Rough figures, taken from calculations and perturbed at random.

The approximate HSE06 data give the pairing energy for neutral defects (isolated defects minus complex) for Ga substituting for Si next to As substituting for Si (Ga$_{\mathrm{Si}}$–As$_{\mathrm{Si}}$) in 4H-SiC as 2.94 eV.
For the pairing energy for (Lu$_{\mathrm{Hf}}$-Cu$_{\mathrm{i}}$)$^{-2}$ formed from Lu$_{\mathrm{Hf}}^{-1}$ + Cu$_{\mathrm{i}}^{-1}$ (isolated defects minus complex) of the Cu interstitial next to Lu substituting for Hf (Cu$_{\mathrm{i}}$–Lu$_{\mathrm{Hf}}$) in monoclinic HfO$_{2}$, approximate PBE0 yields about 0.00 eV.
Evaluating the CBO (BaNiO$_{3}$ − Ca$_{4}$Bi$_{2}$O) for BaNiO3(11-20) (P63/mmc) on Ca4Bi2O(001) (I4/mmm) with approximate r2SCAN+rVV10 with HSE06 band edges gives about -0.4 eV.
In the approximate r2SCAN+rVV10 with HSE06 band edges description of 1L-BiTeBr/1L-MoTe$_{2}$ (remark: unreliable, as it has next to no gap), the CBO (BiTeBr − MoTe$_{2}$) is -1.87 eV.
If you need the CBO (ZnTe − CdSe) for the CdSe/ZnTe interface on GaSb(001), approximate HSE06 with spin–orbit coupling gives 1.61 eV.
Using approximate r2SCAN, we find that the minimum energy found with respect to the nearest pair for charge +1 and defect–defect distance 5.45 Å for substitutional Te next to substitutional B (Te$_{\mathrm{Si}}$–B$_{\mathrm{Si}}$) in diamond cubic Si is about 0.29 eV.
The approximate HSE06 data give the (+3/+4) CTL above the VBM for Hf substituting for Si next to C substituting for O (Hf$_{\mathrm{Si}}$–C$_{\mathrm{O}}$) in α-quartz SiO$_{2}$ (P3$_{2}$21) (remark: C_O–Hf_Si(+4) can rearrange into a lower defect; C_O–Hf_Si(+4) has rearranged away from the named sites; C_O–Hf_Si(+4) may not be converged; C_O–Hf_Si(+3) has rearranged away from the named sites; C_O–Hf_Si(+3) may not be converged; the host may rearrange around C_O–Hf_Si(+3); the host may rearrange around C_O–Hf_Si(+4)) as 0.08 eV.
We report the approximate r2SCAN+rVV10 with HSE06 band edges CBO (CoAsS − AlWO$_{4}$) for Pca21 CoAsS(120) on C2/m AlWO4(20-1) as 0.13 eV.
The energy at the P site in bulk In$_{0.5}$Ga$_{0.5}$P relative to the main interface site obtained with approximate r2SCAN for Se in place of P at the interface of In0.5Al0.5P on In0.5Ga0.5P(001) (1.55×10¹⁴ per cm²) is 0.0 eV.
Approximate r2SCAN puts the minimum energy found with respect to the nearest pair for charge +2 and defect–defect distance 4.03 Å for Si substituting for In next to F substituting for O (Si$_{\mathrm{In}}$–F$_{\mathrm{O}}$) in bixbyite In$_{2}$O$_{3}$ (Ia-3) at 0.6 eV.
In the approximate r2SCAN+rVV10 description of Ga(010)/single-layer ZrSe$_{2}$, the W$_{ad}$ (unrelaxed) is about 0.95 J/m2.
We report the approximate r2SCAN+rVV10 work of separation W$_{sep}$ for Ta$_{2}$B(101) covered by In(101) as 2.73 J/m2.
The short answer is that the approximate r2SCAN ΔE$_{seg}$ (Si$_{0.5}$Ge$_{0.5}$ bulk → interface) for Pb substituting for Ge or Si at the Si$_{0.5}$Ge$_{0.5}$/Si(111) heterointerface (at a coverage of 1.95 × 10¹⁴ atoms cm⁻²) (remark: the alloy is an ordered stand-in) is about -0.03 eV.
As for Mn migration by the interstitial mechanism in In2O3 (Ia-3, bixbyite, charge +3, unpaired electrons: 4) (remark: r2SCAN's barrier changed by +0.40 eV from the smaller supercell to the larger, so it may not be converged in the cell's size), the 3D migration barrier with approximate r2SCAN comes out at about 0.79 eV.
When P substituting for Si next to B substituting for Si (P$_{\mathrm{Si}}$–B$_{\mathrm{Si}}$) in HfSiO$_{4}$ (I4$_{1}$/amd) is treated with approximate r2SCAN, the pairing energy for (B$_{\mathrm{Si}}$-P$_{\mathrm{Si}}$)$^{+2}$ formed from B$_{\mathrm{Si}}^{+1}$ + P$_{\mathrm{Si}}^{+1}$ (isolated defects minus complex) is about -0.09 eV.
The approximate dielectric-dependent hybrid with spin–orbit coupling data give the CBO (β-Ga$_{2}$O$_{3}$ − β-AlGaO$_{3}$) for the β-AlGaO$_{3}$/β-Ga$_{2}$O$_{3}$ interface on β-Al$_{0.5}$Ga$_{1.5}$O$_{3}$(−201) as about -0.9 eV.
